{"compound": "Ba2PtI2", "space_group": "P-3m1", "method": "ML-HSE", "estimated Eg [eV]": 2.54}
{"compound": "Ga3As3Se10", "space_group": "P4/mmm", "method": "ML-HSE", "estimated Eg [eV]": 1.84}